All results below come from a machine-learned surrogate that estimates what the named method would give; none is a calculation or measurement. Some random noise has been added.

Estimated pairwise binding energy for the 1NN complex of a single vanadium atom replacing Ge with a substitutional Fe atom in germanium (remark: all defects neutral) (ML-HSE06): 2.4 eV.
Going by ML-HSE06, the neutral-state binding energy for the Cu interstitial as a nearest neighbour of the La-on-Ga substitution in In0.5Ga0.5As, with In and Ga in alternate (001) planes (the real alloy is mostly random) should be 0.9 eV.
Next is the V_Si defect as a nearest neighbour of a single Re atom replacing Si in SiGe (F-43m), where ML-HSE06 puts the defect binding energy (pair and separate parts all uncharged, positive means bound) at about 0.7 eV.
Using ML-HSE06, we find that the pair binding energy for a single C interstitial and Hf at a site normally held by Zr in adjacent positions in the zircon, ZrSiO4 lattice (remark: all defects neutral) is about 0.5 eV.
ML-r2SCAN predicts the impurity-modified work of separation for an overlayer of TiN(001) on Ti-ended Ti3AlC2(0001) (312 MAX structure) with 3.1 O atoms per square nanometre at the buried interface (remark: not checked against measurements) to be 1.4 J/m².
The ML-r2SCAN+rVV10 result for the relaxed work of adhesion of the Pt(001)-on-TiSi2(001) (C54 structure) interface carrying 11.1 Zr atoms per square nanometre (remark: this method has passed no lab check, and failed one on pairs that react) is 4.1 J/m².
ML-HSE06 pair binding energy for a complex of one Cu atom in an interstitial position and Co on the In sublattice at nearest-neighbour separation in InGaAs2 (remark: all defects neutral): 0.5 eV.
For a system consisting of SiGe (F-43m) containing Pt substituting for Ge and Ni occupying one Ge site as nearest neighbours, the ML-HSE06 neutral complex binding energy is about -0.2 eV.
Turning to an interstitial Nb atom and one Cr atom in place of a host Zr atom in adjacent positions in the zircon, ZrSiO4 lattice, the ML-HSE06 complex binding energy (sum of the two neutral formation energies minus that of the neutral pair) amounts to about 7.6 eV.
